Learned estimates of DFT results (not calculations)

We ran ML-r²SCAN on MgZrIr2(3 3 1) (Fm-3m) and found that its surface energy is 2.39 J/m2.